These calculated values have been blurred a little, so none is exact

Formula; System; Functional; Remark; Ε(+2/0) referenced to the valence band edge [eV]
monoclinic HfO2; nearest-neighbor pair of Sn at a Hf site and a S atom occupying an O site; approximate HSE06; a level of S_O–Sn_Hf may be missing; 1.65